PtSb(10-10) covered by Ni₃Si(110) was studied in ML-r2SCAN+rVV10 (remark: this method failed a lab check), where its work of separation (WoS) equals 2.9 J/m2.